Machine-learning estimates, not calculations

The (N_O–N_O) defect complex in m-HfO₂ was studied in estimated HSE06 (remark: shallow levels aren't counted), where its transition level above valence band (+3/+2) equals 2.03 eV.
The (Mg_Al–I_O) defect complex in α-Al₂O₃ (R3̄c) was studied in ML-predicted HSE06 (remark: shallow levels aren't counted), where its transition level above valence band (+4/+2) equals 0.39 eV.